- MgS0.4375Se0.5625/Al0.6875Ga0.3125Sb on In0.77Ga0.23As(001): ML-HSE06 with spin–orbit coupling (remark: this method failed a lab check) valence band step from the second layer to the first layer -2.40 eV
- a-AlPO4/Si: ML-r2SCAN with hybrid band edges (remark: a learned potential made the glass; this method failed a lab check) conduction band step from the semiconductor to the insulator 3.04 eV
- tetragonal Y15Sb4Mg5AsSe15 in P4/mmm, (1 1 3)-oriented surface: ML-r2SCAN+rVV10 E_surf 0.72 J/m²
- Nb2Si in I4/mcm: ML-r2SCAN, quasi-harmonic to first order αV/3 at 300 K (r2SCAN) 6.0 ppm/°C